* Ba₂YAlSe₅ (P1̄, #2): ML-r2SCAN+rVV10 mh* 1.05 m0
* K₂CeTeO₆ (Fm3̄m, #225): ML-HSE06, on the structure from r2SCAN optical dielectric constant ε∞ calculated with HSE06 3.97
* LuTaO₄ (C2/c, #15), Ta-on-Lu antisite defect: ML-r2SCAN with HSE06 band edges (remark: further charges may be stable) acceptor ionization energy (0/-1) 5.19 eV
* bilayer ScTe2: ML-r2SCAN+rVV10 (remark: this method failed a lab check) separation work 0.349 J/m²
* a-Te₀.₅₃Ti₀.₄₇O₂: ML-r2SCAN with HSE06's shift (remark: a learned potential made the glass; this method failed a lab check) estimated Eg (Tauc) 3.61 eV
* HoFe₃B₂(101̄1) surface (P6/mmm, #191): ML-r²SCAN surface formation energy 2.35 J/m²
* Pnma Ni2Si(101) on Pnma YF3(010): ML-r2SCAN+rVV10 with HSE06 band edges (remark: this method failed a lab check) n-type barrier height 3.77 eV
* SrCa14La (P4/mmm), (100) surface: ML-r²SCAN surface formation energy 0.51 J/m²
* hexagonal vanadium aluminum carbide (0001) on cubic beryllium selenide (110): ML-r2SCAN+rVV10 with HSE06 band edges (remark: this method failed a lab check) n-type barrier height 0.99 eV
* Al₀.₁₂₅Ga₀.₈₇₅As₀.₃₇₅P₀.₆₂₅/Al₀.₄₃₇₅Ga₀.₅₆₂₅As₀.₈₁₂₅Sb₀.₁₈₇₅ heterojunction on GaP(001): ML-HSE06 with spin–orbit coupling (remark: this method failed a lab check) Ev(Al₀.₁₂₅Ga₀.₈₇₅As₀.₃₇₅P₀.₆₂₅) - Ev(Al₀.₄₃₇₅Ga₀.₅₆₂₅As₀.₈₁₂₅Sb₀.₁₈₇₅) -0.59 eV
* CuGaBrCl₃ (P1, #1): ML-r2SCAN+rVV10 me* 0.46 m0
* NiAs₂ (I4/mcm, #140), As and Ni on each other's sites, charge: 0: ML-r²SCAN ΔE for site exchange of a nearby atom pair 2.55 eV
* β-Al1.5In0.25Ga0.25O3/β-Al0.75Ga1.25O3 on β-Al1.5Ga0.5O3(001): an ML model of a dielectric-dependent hybrid with spin–orbit coupling (remark: this method failed a lab check) Ec(β-Al₀.₇₅Ga₁.₂₅O₃) - Ec(β-Al₁.₅In₀.₂₅Ga₀.₂₅O₃) -0.16 eV
* I-42d AgAlTe2(110) on I23 Bi12SiO20(110): ML-r2SCAN+rVV10 with HSE06 band edges Ev(AgAlTe₂) - Ev(Bi₁₂SiO₂₀) 1.68 eV
* RbMgBO3 (C2/m): ML-r2SCAN, quasi-harmonic to first order r²SCAN orientation-averaged coefficient of linear thermal expansion at 300 K 14.8 ppm/K
* ZnInGaO₄ (Cmcm, #63), Mg at the In position: ML-r2SCAN with HSE06 band edges (remark: further charges may be stable) acceptor ionization energy (0/-1) 1.12 eV
* LaSiF₇ (P2₁, #4): ML-r²SCAN static k value 7.0
* LiAlAu₂ (P6₃/mmc, #194): ML-r²SCAN ωp 6.92 eV
* Pd₈Au₂Tl (C2/m, #12): ML-r²SCAN shear elastic modulus 41.4 GPa
* hexagonal zinc sulfide (101̄0) [4H polytype]/monoclinic indium tantalate (111̄) junction: ML-r2SCAN+rVV10 with HSE06 band edges Ev(ZnS) - Ev(InTaO₄) 1.98 eV
* LiCuZrSe3 (P21/m), Se on Cu's site: ML-HSE (remark: further charges may be stable) trap level Et − Ev (+1/0) 0.58 eV
* tetragonal pentatungsten trisilicide (110) on orthorhombic yttrium orthoaluminate (100): ML-r2SCAN+rVV10 with HSE06 band edges (remark: this method failed a lab check) n-type barrier height 2.95 eV
* Pb(PF₆)F (P1̄, #2): ML-r2SCAN+rVV10 estimated bandgap energy 6.26 eV
* AgZn2InTe4 (I-42m), In and Zn on each other's sites, charge: 0: ML-r2SCAN+rVV10 ΔE for site exchange of a nearby atom pair 0.13 eV
* ordered CuIn₁.₅Ga₀.₅ (P4̄m2, #115): ML-r²SCAN intrinsic resistivity at 300 K 6.0 μΩ cm
* Ta3W(PO4)6 (R3): ML-r²SCAN me* 5.8 m0
* HgGa₂Se₂ (P6̄m2, #187): ML-r2SCAN+rVV10 shear elastic modulus 13.9 GPa
* orthorhombic lead chloride (100) on a cubic indium arsenide (110) substrate: ML-r2SCAN+rVV10 (remark: this method failed a lab check) interface separation energy 0.55 J/m²
* V on amorphous HfSiO4: ML-r²SCAN (remark: a learned potential made the glass; this method failed a lab check) effective work function 4.08 eV
* Pd₂Al₇ (P3̄1m, #162): ML-r²SCAN bulk modulus K 113 GPa
* tetragonal zirconia (001) on a tetragonal copper aluminum disulfide (101) substrate, fit 2: ML-r2SCAN+rVV10 (remark: this method failed a lab check) interface separation energy 1.05 J/m²
* C₁₆H₁₆NOAs (P2₁, #4): ML-r2SCAN+rVV10 me* 5.4 m0